Note: every value here is a machine-learned estimate of the named method's result; none was calculated or measured. Some random noise has been added.

ML-estimated HSE06 hybrid DFT complex binding energy (neutral defects, energy released on pairing) for the Pt(i)–Cr(Ga) center in monoclinic gallium(III) oxide: 1.3 eV.
Question: For In-site Ru complexed with As-site C in CuAu-type In0.5Ga0.5As (alloy in an ordered configuration), what is the E_b (isolated defects minus complex) for neutral defects in ML-estimated HSE06 hybrid DFT? Answer: 0.11 eV.
With ML-estimated HSE06 hybrid DFT, the binding energy (positive if they attract) (between neutral defects) for the Ruᵢ-Vac(Y) associate in cubic yttrium sesquioxide is 8.6 eV.
The ML-estimated HSE06 hybrid DFT result for the association energy (energy cost of separating the pair) for neutral pair from neutral constituents of a C–C defect pair (C_B–C_As) in cubic BAs (F-43m) is 1.30 eV.
System: interstitial O next to interstitial W in θ-aluminum oxide (C2/m); functional: ML-estimated HSE06 hybrid DFT; E$_{b}$ (positive = bound) for neutral defects: 5.43 eV.
In the ML-estimated HSE06 hybrid DFT description of a defect pair of a F interstitial and Ru at the Ca position in calcium difluoride (#225), the E_bind for neutral pair from neutral constituents (positive means attraction) is 6.8 eV.
ML-estimated HSE06 hybrid DFT | P on B's site next to Ru on B's site in h-BN (P63/mmc) | binding energy of the complex (neutral pair from neutral constituents, isolated defects minus complex) | 2.9 eV
This section concerns $\mathrm{Ge_{Ga}}$-$\mathrm{Co_{i}}$ in monoclinic gallium sesquioxide, whose pair binding energy for neutral pair from neutral constituents (positive = bound) in ML-estimated HSE06 hybrid DFT is 0.5 eV.
Result for a complex of an interstitial palladium atom and an interstitial lithium atom in anatase TiO$_{2}$ (I4$_{1}$/amd), ML-estimated HSE06 hybrid DFT level, E$_{b}$ for neutral pair from neutral constituents (energy released on pairing): 0.4 eV.
Using ML-estimated HSE06 hybrid DFT, we find that the pair binding energy for neutral defects (positive if bound) for a pair made of interstitial C and interstitial Pd in zinc-blende InP (F-43m) is 1.4 eV.
In the case of Ge on Sn's site next to interstitial Sc in rutile SnO2 (P42/mnm), the pair binding energy (neutral pair from neutral constituents, positive = bound) from ML-estimated HSE06 hybrid DFT is about 1.7 eV.
Next is an Au–Mn defect pair (Auᵢ–Mnᵢ) in baddeleyite (zirconia), where ML-estimated HSE06 hybrid DFT puts the binding energy of the complex (isolated defects minus complex) for neutral defects at 2.8 eV.
For the Au–Bi complex (Au_Hf–Bi_O) in hafnium zirconium oxide (HfZrO4) (Pc, long-range-ordered alloy), we find the ML-estimated HSE06 hybrid DFT binding energy for neutral defects (> 0 is attractive) to be about 4.5 eV.
The ML-estimated HSE06 hybrid DFT functional places the E_bind (neutral pair from neutral constituents, energy released on pairing) for Cu substituting for Sn paired with a Na interstitial defect in α-stannous oxide at 2.27 eV.
Note on a palladium interstitial defect paired with a phosphorus-for-silicon substitution in alpha-quartz SiO2: binding energy Eb for neutral defects (positive = bound) with ML-estimated HSE06 hybrid DFT is 1.45 eV.
We consider Br at the C position paired with a Ti interstitial defect in zinc-blende silicon carbide, for which the ML-estimated HSE06 hybrid DFT binding energy (positive if they attract) (between neutral defects) is about -0.49 eV.
